Neural-network predictions for real and hypothetical materials:

YSi$_2$ (No. 63) by ML-r2SCAN → position of the lowest plasmon resonance 16.1 eV
SmNi4Ge3 (P4/mmm, #123) by ML-r2SCAN → daylight transmission at 10 nm thickness 37.0 %
Co3Au20C (P-42m) by ML-r2SCAN → ε″ (interband, 2 eV) 13.7
K$_7$O$_2$F$_3$ (No. 139) by ML-r²SCAN+rVV10 shifted to the HSE06 gap → RI (long-wavelength limit) 1.538
V$_7$Cl$_{16}$ (No. 14) by ML-r²SCAN+U shifted to the HSE06 gap → coefficient of direct absorption for 589 nm light 1.3 per μm
SrAu$_2$SnSeS$_3$ (No. 1) by ML-r²SCAN+rVV10 → elastic constant C$_{44}$ 9.3 GPa
SrSnOTe (No. 4), temp. 300 K by ML-r²SCAN+rVV10 → median relaxation time of heat-carrying phonons 10.3 ps
Nb$_2$V$_3$Mo$_3$ (No. 71) by ML-r2SCAN → mean atomic volume 15.3 A^3/atom